Surrogate-model predictions

ML-hybrid DFT (HSE06) predicts that the (Ti_C + Mg_C) complex in diamond (C) has a binding energy (Mg_C¹⁺ + Ti_C¹⁺ -> (Mg_C-Ti_C)²⁺, energy cost of separating the pair) of 4.37 eV. ML-predicted hybrid DFT (HSE06) predicts that a vacancy of Hf next to interstitial Cu in monoclinic HfO2 [P21/c] (remark: shallow levels aren't counted) has an E(3-/2-) - E_VBM of 3.59 eV.